A fitted model's guesses for possibly hypothetical materials.

We ran ML-HSE06 on ordered Zn$_6$Cd$_4$SnSb$_{7.5}$As$_{1.5}$ in Amm2, #38 and found that its estimated electronic band gap is 0.11 eV.
We ran an ML model of the study of adsorption in HSE06+D4 (starting from r²SCAN's structures) on a (310)-oriented C$_{16}$H$_{18}$O$_2$ surface in C2/c, #15 and found that its ΔE$_{ads}$(CO) at the HSE06-D4 level is -0.29 eV.
We ran ML-r²SCAN on intermetallic NpAl$_6$In$_2$Cu$_4$ in I4/mmm, #139 and found that its ħω_p is 3.77 eV.
We ran ML-r²SCAN on Si$_{12}$NiPd$_6$Au$_2$ in C2/m, #12 and found that its ħω_p is 3.95 eV.
When a (100)-oriented HfAlV$_2$FeNi$_2$ surface in Pmm2, #25 is calculated with ML-RPBE, the adsorption energy of atomic oxygen at the GGA-RPBE level is -2.06 eV.
When arsenene monolayer supported on Co (10-10) is calculated with ML-r²SCAN+rVV10 with HSE06 band edges (remark: this method failed a lab check), the Schottky barrier to the conduction band is 0.82 eV.
When Y5Sn3 on AlN(000-1) is calculated with ML-r²SCAN with HSE06 band edges (remark: this method failed a lab check), the Schottky barrier to the conduction band is 2.48 eV.
We ran ML-r²SCAN+U on SrZnO2 in Cmcm and found that its average electron effective mass is 0.34 mₑ.
We ran ML-r²SCAN with HSE06's shift on amorphous Si75Ge17Ni8 oxynitride with 45% N (remark: a learned potential made the glass; this method failed a lab check) and found that its estimated E$_g$ (Tauc) is 4.22 eV.
We ran ML-HSE06 on radium hafnium tantalum oxide (RaHf$_3$Ta$_8$O$_{24}$) in P-1, #2 and found that its estimated electronic band gap is 0.98 eV.
When intermetallic PdMg$_8$Ba$_4$ in P-1, #2 is calculated with ML-r²SCAN, the ħω_p is 2.37 eV.
We ran an ML model of a learned potential on a-Ge$_{41}$As$_{25}$S$_{34}$ and found that its ρ is 3.98 g/cm3.
When the (102) surface of LiMg2AlSe4 in I-42m is calculated with ML-r²SCAN, the valence band maximum below the vacuum level is 6.08 eV.
We ran ML-r²SCAN+rVV10 with HSE06 band edges on cubic FeS$_2$ (100) covered by cubic ZrO$_2$ (110) and found that its valence band offset (ZrO$_2$ relative to FeS$_2$) is -0.72 eV.
When a-SiO$_2$/(Ta,Ag)O$_x$/a-HfO$_2$ (Ta:Ag = 75:25 in the interlayer) is calculated with ML-r²SCAN (remark: a learned potential made the glass; this method failed a lab check; the HfO2 is largely crystalline), the Vth change is -0.496 V.
When intermetallic La$_2$Pd$_3$PtZn$_4$ in P-4m2, #115 is calculated with ML-r²SCAN, the ħω_p is 4.21 eV.
When La3NiFeS7 in P63 is calculated with ML-r²SCAN, the r2SCAN electronic dielectric constant is 7.45.
When a V$_3$Sb contact on ZnTe (110) is calculated with ML-r²SCAN with HSE06 band edges (remark: this method failed a lab check), the Schottky barrier to the conduction band is 1.14 eV.
When Bi$_4$Te$_2$Se in P-3m1, #164 is calculated with ML-r²SCAN, the ħω_p is 0.78 eV.
We ran ML-r²SCAN on LaYMgZr$_4$Ag$_6$ in P4/mmm, #123 and found that its formation energy is -0.16 eV per atom.
When Fm-3m KI(100) on P2/c NiWO4(120), fit 2 is calculated with ML-r²SCAN+rVV10 (remark: this method failed a lab check), the ideal work of separation is 0.44 J/m2.
We ran ML-HSE06 on KAlP$_4$O$_{12}$ in C2/m, #12 and found that its optical dielectric constant is 2.32.
When amorphous Sc oxynitride with 5% N is calculated with ML-r²SCAN (remark: a learned potential made the glass), the energy of formation is -3.35 eV per atom.
When intermetallic TiVMo$_2$ in P4/mmm, #123 is calculated with ML-r²SCAN, the shear modulus μ is 34.2 GPa.